Values estimated by a neural network for possibly hypothetical materials:

ML-r2SCAN+rVV10 gives a dilute solid solution of manganese in Au (#166) a heat of solution from its element of -0.73 eV. ML-DFT (r2SCAN) predicts that a dilute Co solute in Mo (Im-3m) has a heat of solution from its element of 0.89 eV.